Estimated by a model fitted to DFT

compound	theory	remark	work of separation [J m⁻²]
WC(11-20) (P-6m2)/Nb2B3(010) (Cmcm) stack	ML-estimated r2SCAN+rVV10	-	4.28
RuO2(100) (P42/mnm)/Nb3B4(001) (Immm) stack	ML-estimated r2SCAN+rVV10	-	4.81
P63/mmc NiSb(0001) on Pm-3n V3Ge(111)	ML-estimated r2SCAN+rVV10	-	4.47
Pnma ZrPtGe(001) on Pnma Sr2Ge(010)	ML-estimated r2SCAN+rVV10	this method failed a lab check: work of separation	2.21
Mo3Ge(111) (Pm-3n)/MoSe2(0001) (P63/mmc) stack	ML-estimated r2SCAN+rVV10	this method failed a lab check: work of separation	1.31
TiS2(0001) (P-3m1)/ThCu2P2(0001) (P-3m1) stack	ML-estimated r2SCAN+rVV10	-	0.77
VB2(10-11) (P6/mmm)/HfTe5(010) (Cmcm) stack	ML-estimated r2SCAN+rVV10	-	0.65
Nb3B4(001) (Immm)/Ti5Si4(001) (P41212) stack	ML-estimated r2SCAN+rVV10	-	4.28
TiC(100) (Fm-3m)/Ba3P4(110) (Fdd2) stack	ML-estimated r2SCAN+rVV10	this method failed a lab check: work of separation	0.97
Zr9S2(001) (I41/amd)/Pb(100) (Fm-3m) stack	ML-estimated r2SCAN+rVV10	-	2.5
BaBiO3(10-1) (C2/m)/NaI(110) (Fm-3m) stack	ML-estimated r2SCAN+rVV10	-	0.56
SrZnO2(100) (Pnma)/CdCl2(0001) (R-3m) stack	ML-estimated r2SCAN+rVV10	-	0.24
Nb(111) (Im-3m)/K2SiF6(111) (Fm-3m) stack	ML-estimated r2SCAN+rVV10	this method failed a lab check: work of separation	0.37
Na(100) (Im-3m)/Ga2O3(100) (C2/m) stack	ML-estimated r2SCAN+rVV10	this method failed a lab check: work of separation	0.72
Fm-3m Fe3Al(100) on Pnma LaInO3(100)	ML-estimated r2SCAN+rVV10	this method failed a lab check: work of separation	2.38
V2O5(001) (P21/m)/Ag2SeO4(001) (Fddd) stack	ML-estimated r2SCAN+rVV10	-	0.36